Surrogate-model predictions

Q: What does surrogate r²SCAN+rVV10 give for a film of TaN (11-20) [P-6m2] on hexagonal Co (10-10)?
A: The work of separation is 3.8 J/m².